* cubic ScPd$_3$(100)/cubic Na$_2$Te(111) interface: ML-r2SCAN+rVV10 with HSE06 band edges (remark: this method failed a lab check) electron injection barrier 0.54 eV